ML-r²SCAN+rVV10 predicts that monoclinic CeGd₃Te₆ [#11] has a spin polarisation at Fermi level of 71 %.